Surrogate-model predictions

compound, space group, case, theory, remark, result
4H-SiC, -, Au_Si substitutional defect immediately neighbouring a single Bi atom replacing Si, estimated HSE06, shallow levels aren't counted, 0/-1 ionization level above the VBM 1.47 eV
θ-Al2O3, -, Sc on the Al site next to a H interstitial, estimated HSE06, -, binding energy (positive if they attract) (Sc_Al(0) + H_i(-1) → Sc_Al–H_i(-1)) 0.43 eV
wurtzite GaN, -, interstitial Si in the 0 charge state, ML-r2SCAN, -, migration energy 1.24 eV
anatase TiO2, -, nearest-neighbour pair of one Mg atom in place of a host Ti atom and S on the O sublattice, estimated HSE06, -, "complex binding energy, Mg_Ti(-2) + S_O(0) → Mg_Ti–S_O(-2) 0.15 eV"
baddeleyite-type HfO2, -, P on O's site next to Ta on Hf's site, surrogate HSE06, shallow levels aren't counted, transition level above valence band (0/-1) 4.82 eV
diamond cubic silicon, -, vanadium interstitial adjacent to a Li interstitial, surrogate HSE06, shallow levels aren't counted, transition level above valence band (+1/0) 0.89 eV
wurtzite BeO, -, interstitial As atom [+3], estimated r2SCAN, -, activation energy for migration 2.06 eV
monoclinic ZrO2, -, Cl on O's site next to In on Zr's site, ML-HSE06, -, binding energy (positive if they attract) (Cl_O(+3) + In_Zr(-1) → Cl_O–In_Zr(+2)) 1.27 eV
"Hf0.5Zr0.5O2 in hafnia's polar orthorhombic form, with Hf and Zr in alternate (001) planes", -, interstitial F atom in the first coordination shell of the C_O substitutional defect, ML-predicted HSE06, -, binding energy of the -3 complex -0.06 eV
Si3N4, P63/m, "interstitial Cr atom in the 0 charge state, β-phase", ML-predicted r2SCAN, -, rate-limiting migration barrier 0.36 eV
beta-Ga2O3, -, Al on the Ga site next to interstitial C, surrogate HSE06, -, binding energy for Al_Ga(0) + C_i(+1) → Al_Ga–C_i(+1) -0.02 eV
zinc-blende CdTe, F-43m, single Li atom replacing Cd as a nearest neighbour of Ag at a site normally held by Cd, ML-HSE06, -, neutral-state association energy 0.14 eV